Machine-learning estimates, not calculations

Task: estimate the ML-hybrid DFT (HSE06) result for the V_Ga-P_Ga associate in zinc blende GaAs (#216).
Answer: pairing energy (neutral pair from neutral constituents, positive = bound) 2.43 eV

Q: What does ML-hybrid DFT (HSE06) give for the Mn_B-F_N associate in hexagonal BN?
A: The pairing energy (neutral pair from neutral constituents, positive = bound) is 3.63 eV.

Task: estimate the ML-predicted hybrid DFT (HSE06) result for the In_Zn-Ga_Zn associate in zinc blende ZnS (#216) (remark: shallow levels aren't counted).
Answer: (0/+2) transition level above the valence band 2.65 eV

Task: estimate the ML-hybrid DFT (HSE06) result for the P_O-Ge_Zr associate in ordered Hf0.5Zr0.5O2 (#7) (chemically ordered alloy) (remark: shallow levels aren't counted).
Answer: (-1/+1) transition level above the valence band 2.74 eV